Estimated by a model fitted to DFT

Task: estimate the ML-estimated r2SCAN+rVV10 result for I4/mmm Gd2BiO2(001) on Im-3m Li(110).
Answer: interface separation energy 1.8 J m⁻²

Task: estimate the ML-estimated r2SCAN+rVV10 result for P4/mbm YB4(100) on P-6m2 NbN(10-10).
Answer: interface separation energy 2.1 J m⁻²